Crystal	Symmetry	Case	Functional	Remark	Result
amorphous Zr76Ni21Nb3 oxide	-	-	ML-r²SCAN	a learned potential made the glass	static dielectric constant 22.7
Ga0.375Al0.625N–Mg0.3125Cd0.125Zn0.5625O heterointerface grown on Mg0.375Zn0.625O(10−10)	-	-	ML-HSE06 with spin–orbit coupling	this method failed a lab check	hole barrier from the first layer into the second -0.08 eV
Pd4Cu5Au11	C2/m	-	ML-r²SCAN	-	plasma frequency 5.98 eV
Co2AsN3	P21	(001) surface	ML-r²SCAN	-	adsorption energy of CO by r2SCAN -1.05 eV